Estimates, from a fitted model

compound | ML-estimated volume per atom [Å³ per atom]
SiH2CO3F3 | 11.12
Ba8Zr3Te18Hg3 (space group P-6) | 35.1
CeCuAsO | 16.80
LaH6Te2NO11 | 11.52
CdGa1.7In0.3Se4 | 25.8
TlAsTe3 | 31.2
Sr3CeC2O9 | 13.88
PtIF | 22.4
Hg3O | 20.9
PrAl3(LaO3)4 | 12.31
Nb6H6C3N7OBr9 | 18.67
Mn2S | 13.95
YCd4B3S10 | 20.8
KEr2RbSe4 | 29.0
MnH4O2F2 | 9.27
NdBTeO6 | 12.43
Y2Cd2SiO7 | 12.94
KEr0.98In0.02S2 | 25.3
RbCr6Se7 | 21.1
HgN3S4O3 (space group P21/c) | 18.27
AgGaC4H12 | 10.24
Nd2SbPO6 | 15.16
Ba2Fe2H2OF10 (space group Cmce) | 13.03
Os0.98C0.02 | 13.87